Estimated by a model fitted to DFT

Formula, Space group, Case, Theory, Result
monoclinic HfO2, P21/c, Y on Hf's site next to a vacancy of Hf, ML-predicted HSE06, binding energy (positive if they attract) (Y_Hf(-1) + v_Hf(+1) → Y_Hf–v_Hf(0)) 0.67 eV
3C-SiC, -, Cl substituting for C next to interstitial Co, ML-HSE06, binding energy of the +1 complex 0.14 eV
hexagonal GaN, -, first-neighbour pair formed by Mn on the Ga sublattice and one Sb atom in place of a host Ga atom, ML-predicted HSE06, binding energy (Fermi level at the conduction band's bottom) 0.96 eV
α-Al2O3, -, fluorine on the oxygen site next to a Fe_i interstitial, ML-estimated HSE06, defect-pair binding energy for F_O(+1) + Fe_i(+2) → F_O–Fe_i(+3) -0.73 eV
α-quartz SiO2, -, interstitial Cu next to interstitial Cu, ML-estimated HSE06, complex binding energy for total charge -2 0.05 eV
β-Ga2O3, -, Cd_Ga-F_i complex, ML-HSE06, complex binding energy with E_F at the host's own trapped hole's level 0.17 eV
"crystalline InGaZnO4, with Ga and Zn ordered in rows", -, Hf on In's site next to interstitial Fe, surrogate HSE06, neutral-state association energy 0.1 eV
monoclinic ZrO2, P21/c, complex of Sn substituting for Zr and Y substituting for Zr, surrogate HSE06, neutral complex dissociation energy 0.29 eV
HfZrO4, Pc, "As on Hf's site next to Zn on Hf's site, an ordered alloy", ML-estimated HSE06, fixed-charge binding energy for As_Hf(+1) + Zn_Hf(+2) → As_Hf–Zn_Hf(+3) 0.41 eV
anatase TiO2, -, Ca on Ti's site next to interstitial Cl, estimated HSE06, binding energy (positive if they attract) (Ca_Ti(-2) + Cl_i(0) → Ca_Ti–Cl_i(-2)) 0.46 eV
cubic Y2O3, Ia-3, Zn on Y's site next to a vacancy of Y, ML-HSE06, complex binding energy for total charge -2 0.77 eV